Estimates from a network trained on simulations for known or invented materials

a-Al2O3–Cr3Mo interface by ML-r2SCAN (remark: a learned potential made the glass) -> unrelaxed work of separation 2.49 J/m²